crystal; method; remark; static dielectric constant
amorphous As19Ge12Si69; ML-r²SCAN; a learned potential made the glass; 14.9
amorphous Si0.71Ba0.29OxNy (N/(N+O) = 0.16); ML-r²SCAN; a learned potential made the glass; 8.6
amorphous Sb33Ge13Se48S6; ML-r²SCAN; a learned potential made the glass; 21.0
amorphous La44Y30Zr26 oxide; ML-r²SCAN; a learned potential made the glass; 23.3
amorphous Sn64Cu13B13Ge10 oxide; ML-r²SCAN; a learned potential made the glass; 13.0
amorphous S19Sb11Se70; ML-r²SCAN; a learned potential made the glass; 10.3
amorphous Zn50Sn30Si20 oxide; ML-r²SCAN; a learned potential made the glass; 11.7
amorphous Ta0.93Nb0.07O2.5; ML-r²SCAN; a learned potential made the glass; 19.8